Estimates, from a fitted model

For each compound: ML-estimated thermal conductivity [W/(cm K)]; ML-estimated Debye θ [K]; ML-estimated formation enthalpy [eV/atom]; ML-estimated melting point [K]
NbSn0.522C0.348 (Fm-3m) 0.154 316 -0.46 2027
WMo2O6 0.127 518 -2.06 1918
Ag₃CeS₃ 0.00500 197 -0.93 1315
CdNa₄P₁₄ (P2₁/c, monoclinic) 0.0172 295 -0.30 807
Ag₃TiPr₃S₈ 0.0059 260 -1.51 1381
Mg2O3 0.150 815 -2.47 1931
CuN₂ 0.068 380 0.54 738
MgS2 0.0464 452 -1.17 1290
C₂Nd₂O₇ 0.0150 412 -2.78 1499
Ga₂Ba₃Si₃O₁₂ 0.0277 432 -3.12 1835
Al₀.₆₃In₀.₃₇As 0.076 317 -0.49 1424
Cu₀.₇₆Co₂.₂₄O₄ 0.082 431 -1.19 1453
Sr4Cd5Sb6 0.0124 200 -0.66 1227
Ca₁₀NaAs₇O₂₈ 0.0256 454 -2.58 1736
MnAs2 0.0477 352 -0.27 1105
AlGe₂I₈Br₃ 0.0051 112 -0.57 429
NdSeCl 0.0138 255 -2.39 1546
NdSbPd 0.0162 235 -1.19 1672
Cd₂Nd₂O₅ 0.0219 334 -2.63 1841
SnMnAs₂ 0.084 241 -0.19 933
MoTl₆O₁₂ 0.0156 257 -1.03 1168
AlAs0.99P0.01 0.53 394 -0.60 1944
Sr2NiN2 (P-3m1) 0.0387 328 -0.70 1565
Br₃O₉Pr 0.0134 254 -0.69 691
Ga₂SrSiS₆ 0.0096 298 -1.27 1287
MgEu2ZnO5 0.0449 407 -2.96 1961
Hf₃Pr₄S₁₂ (P1̄, triclinic) 0.0115 284 -2.12 1841
Mg₀.₈₅Zn₀.₁₅GeP₂ 0.122 406 -0.39 1241
Bi₃NaO₅ 0.0137 219 -1.35 1075
Zr2CrInS7 0.0197 279 -1.34 1485
Ga₅Pr₃O₁₂ 0.064 500 -2.86 1969
BeAl₁.₇₁Cr₀.₂₉O₄ 0.102 957 -3.24 2165